Estimated by a model fitted to DFT

Compound; Symmetry; Case; Method; Remark; Result
tetragonal ZrO2; -; vacancy-assisted Ga on Zr sites (with V_Zr) in the -5 charge state; estimated HSE06; -; activation energy for migration 2.63 eV
monoclinic HfO2; -; interstitial Mn next to interstitial N; ML-estimated HSE06; -; charge-conserving binding energy for Mn_i(+4) + N_i(+2) → Mn_i–N_i(+6) -1.36 eV
α-Al2O3; -; Be atom at an interstitial site beside Cl at an O site; ML-estimated HSE06; shallow levels aren't counted; ε(+3/+1) referenced to the valence band edge 5.42 eV
ceria (CeO2); Fm-3m; vacancy of O next to interstitial Co; estimated HSE06; -; fixed-charge binding energy for v_O(+2) + Co_i(+1) → v_O–Co_i(+3) 0.35 eV
α-SnO; P4/nmm; nearest-neighbour configuration of the W-on-Sn substitution and a single F atom replacing O; estimated HSE06; shallow levels aren't counted; +2/+1 thermodynamic level (from VBM) 0.22 eV
β-Si3N4; -; C substituting for N and the Mg-on-Si substitution side by side; surrogate HSE06; -; stabilization energy of the pair in C_N(+1) + Mg_Si(0) → C_N–Mg_Si(+1) 1.97 eV
wurtzite AlN; P63mc; manganese at an aluminum site beside substitutional indium on the aluminum sublattice; ML-predicted HSE06; -; Fermi-level-dependent binding energy at the conduction band's bottom -0.02 eV
MgO; Fm-3m; phosphorus hopping via vacancies, rock-salt, on O's site, paired with a vacancy of O, charge +1; ML-estimated HSE06; -; migration enthalpy 3.09 eV
zinc-blende GaAs; -; single Lu atom replacing Ga paired with a vacant Ga site at nearest-neighbour distance; ML-HSE06; -; defect-pair binding energy for Lu_Ga(0) + v_Ga(0) → Lu_Ga–v_Ga(0) 0.32 eV
rhombohedral LiTaO3; -; N on O moving with a neighbouring V_O [-1]; estimated HSE06; -; activation energy for migration 3.33 eV
3C-SiC; -; Hf(i) with charge +2; ML-predicted HSE06; -; migration energy 1.86 eV
Cu; Fm-3m; vanadium migration by the vacancy mechanism, fcc, on Cu's site, paired with a vacancy of Cu; ML-estimated r²SCAN; -; migration barrier 0.79 eV